Estimated by a model fitted to DFT

The Li_i defect with Al at a site normally held by Si as its nearest neighbour in α-quartz SiO2 was studied in ML-predicted HSE06, where its stabilization energy of the pair in Al_Si(-1) + Li_i(+1) → Al_Si–Li_i(0) equals 1.28 eV.
A single Cr interstitial as a nearest neighbour of the N_O substitutional defect in m-ZrO2 was studied in estimated HSE06, where its fixed-charge binding energy for N_O(-1) + Cr_i(+3) → N_O–Cr_i(+2) equals 1.46 eV.
Within ML-HSE06, the first-neighbour pair formed by a single Li atom replacing Ga and In on the Ga sublattice in zinc-blende GaP (F-43m) is found to have a neutral-state association energy of 0.1 eV.
Ba at a site normally held by Y and Si on the Y sublattice side by side in bixbyite Y2O3 was studied in surrogate HSE06, where its binding energy (attraction positive) for Ba_Y(0) + Si_Y(+1) → Ba_Y–Si_Y(+1) equals 1.06 eV.
The Nb-on-Ga substitution as a nearest neighbour of the N_As substitutional defect in zinc-blende GaAs was studied in ML-estimated HSE06, where its binding energy (positive if they attract) (N_As(0) + Nb_Ga(+2) → N_As–Nb_Ga(+2)) equals -0.09 eV.
A nearest-neighbor pair of Te in place of one C atom and Cl on the C site in 4H-SiC (P63mc) was studied in ML-predicted HSE06, where its pair binding energy at total charge 0 equals 0.48 eV.
Within ML-estimated HSE06, the Ag-on-Al substitution adjacent to F substituting for O in α-Al2O3 is found to have a neutral-state association energy of 7.89 eV.
Within surrogate HSE06, an interstitial Ni atom in the first coordination shell of a vacancy on the O sublattice in m-HfO2 is found to have a fixed-charge binding energy for v_O(+2) + Ni_i(0) → v_O–Ni_i(+2) of 1.13 eV.
The Si_C substitutional defect immediately neighbouring an interstitial Cr atom in C (Fd-3m) was studied in ML-HSE06, where its complex binding energy, Si_C(0) + Cr_i(+1) → Si_C–Cr_i(+1) equals 0.35 eV.
Within ML-HSE06, the Ti-on-Ga substitution in the first coordination shell of Sr substituting for Ga in zinc-blende GaSb is found to have a binding energy associated with Sr_Ga(-1) + Ti_Ga(+1) → Sr_Ga–Ti_Ga(0) of 0.29 eV.
A single Sb atom replacing Si and Co at an interstitial site on neighbouring sites in SiGe, ordered as zinc blende (the real alloy is random) was studied in ML-predicted HSE06, where its reaction energy gain for Sb_Si(+1) + Co_i(0) → Sb_Si–Co_i(+1) equals 0 eV.
Within ML-HSE06, the Cu_Zn-Cu_i complex in wurtzite ZnO is found to have a binding energy at E_F = the conduction band's bottom of 1.12 eV.
A complex of an aluminum atom occupying a germanium site and molybdenum replacing a germanium atom in quartz-type GeO2 was studied in estimated HSE06, where its complex binding energy for total charge -1 equals 0.12 eV.
Within surrogate HSE06, the As_N-Si_Al pair in wurtzite AlN is found to have a complex binding energy for total charge +3 of -0.85 eV.
B on In's site next to F on O's site in bixbyite In2O3 was studied in ML-HSE06, where its binding energy (positive if they attract) (B_In(0) + F_O(+1) → B_In–F_O(+1)) equals 0.62 eV.
Sr substituting for Be paired with interstitial F in wurtzite BeO (P63mc) was studied in ML-HSE06, where its binding energy (positive if they attract) (Fermi level at the valence band's top) equals 0.42 eV.